Estimates from a network trained on simulations for materials that may not exist (not first-principles results).

We ran ML-DFT (r2SCAN) on Nb$_{12}$Au$_3$In (Pmmm, no. 47) and found that its luminous transmittance of a 10 nm thick film is 15.0 %. When La$_2$Ni$_3$RuMg$_4$ (P-4m2, no. 115) is calculated with ML-DFT (r2SCAN), the luminous transmittance of a 10 nm thick film is 23.9 %. We ran ML-DFT (r2SCAN) on SrIrPd (P63/mmc) and found that its luminous transmittance of a 10 nm thick film is 26.0 %. When SrNi$_2$In$_2$ (C2/m, no. 12) is calculated with ML-DFT (r2SCAN), the luminous transmittance of a 10 nm thick film is 36.1 %. When SrLaTi2O6 (P4/mmm) is calculated with ML-r2SCAN+U, the luminous transmittance of a 10 nm thick film is 97 %. We ran ML-DFT (r2SCAN) on BaPt$_3$Sc$_2$ (P6/mmm, no. 191) and found that its luminous transmittance of a 10 nm thick film is 40.5 %. When SrMg$_3$Pd (P2$_1$/m, no. 11) is calculated with ML-DFT (r2SCAN), the luminous transmittance of a 10 nm thick film is 39.5 %. We ran ML-DFT (r2SCAN) on TbSc$_2$Pd$_9$ (P4/mmm, no. 123) and found that its luminous transmittance of a 10 nm thick film is 14.2 %. We ran ML-r2SCAN+rVV10 on Ca$_3$La$_{21}$Si$_8$Sn$_8$ (P4/mbm, no. 127) and found that its luminous transmittance of a 10 nm thick film is 27.3 %. We ran ML-DFT (r2SCAN) on InPt$_6$Sn (P-1, no. 2) and found that its luminous transmittance of a 10 nm thick film is 18.9 %. When La$_2$Cu$_3$Al$_5$ (P4mm, no. 99) is calculated with ML-DFT (r2SCAN), the luminous transmittance of a 10 nm thick film is 23.7 %. We ran ML-DFT (r2SCAN) on MgWAu (Pnma) and found that its luminous transmittance of a 10 nm thick film is 17.9 %.